Output of a DFT surrogate for real and hypothetical materials:

BaMg₃C₄O₁₂ (space group R32), Cl-for-O substitution, in the growth that favours it most | ML-r2SCAN with HSE06 band edges (remark: further charges may be stable) | formation energy with Fermi level at valence band top (charge 0) 4.03 eV